Q: What does ML-r2SCAN give for tetragonal Ni6Sn4Bi2Sb12Pd9Pt3 in P4/mmm?
A: The E_form is -0.31 eV atom⁻¹.

Q: What does ML-r2SCAN give for a (111)-oriented tetragonal K8Rb9Mg9H35 surface in I422?
A: The specific surface energy is 0.39 J m⁻².

Task: estimate the ML-r2SCAN result for the (001) surface of Pd2Sb5As in C2/m.
Answer: electron work function 4.62 eV

Q: What does ML-HSE06 give for an Ag-on-Mg antisite in tetragonal AgMg2InSe4 in I-42m (remark: further charges may be stable)?
A: The (+/0) CTL above the VBM is 0.01 eV.